Fm-3m Al(100) on I41/amd MnO2(112)
functional: ML-r2SCAN+rVV10
shortest distance across: 1.7 Å

Zr12WAl3 (I-4m2)
functional: ML-r²SCAN
reflectance (450 nm): 56 %

intermetallic La<sub>2</sub>IrPt<sub>3</sub>Sn<sub>4</sub> (P-4m2, No. 115)
functional: ML-r²SCAN
cohesive energy with spin-orbit coupling: 5.0 eV/atom

Pt<sub>2</sub>RhGe (platinum rhodium germanide) (Fmmm, No. 69)
functional: ML-r²SCAN
reflectance (650 nm): 59 %

Ga<sub>2</sub>Ge<sub>2</sub>Hf<sub>4</sub>Mn<sub>3</sub>Rh<sub>3</sub> (P3m1, No. 156)
functional: ML-r²SCAN
Curie Weiss temperature: -695 K

PdRu4Pb3O16 (R-3m), (11-23) surface
functional: ML-r²SCAN
tensile surface stress averaged over directions: 0.6 N/m

FeLiO<sub>10</sub>Se<sub>4</sub> (Pnc2, No. 30)
functional: ML-r2SCAN+U and HSE06
ionic permittivity: 8

Au3Pd2CuSn3 (P-62m)
functional: ML-r²SCAN
resistivity times mean free path along best axis: 13 ×10⁻¹⁶ Ω m²